- Tl3Mo on amorphous HfO2 with 7 O/nm² between them: ML-r²SCAN (remark: a learned potential made the glass) W_sep (unrelaxed) 2.32 J m⁻²
- crystalline Au3NbN4 on amorphous ZrO2: ML-r²SCAN (remark: a learned potential made the glass) W_sep (unrelaxed) 1.76 J m⁻²